{"formula": "amorphous In85Zr8Si7 oxide", "xc": "ML-r2SCAN", "remark": "a learned potential made the glass", "low-frequency dielectric constant": 16}
{"formula": "amorphous Co7B55N11H27 (at.%, ρ = 1.741 g/cm³)", "xc": "ML-r2SCAN", "remark": "a learned potential made the glass", "low-frequency dielectric constant": 8}